# Neural-network predictions for possibly hypothetical materials (not simulated directly)

Compound; Space group; Functional; Sunlight absorbed by an opaque piece [%]
SrMgSn; P4/nmm; ML-r2SCAN; 53.4
V2RuSi; Ama2; ML-r2SCAN; 37.9
Ca2SrGa; P4/mmm; ML-r2SCAN; 32.3
TiMn2Ga15Co7Pd7; I4/mmm; ML-r2SCAN; 43.0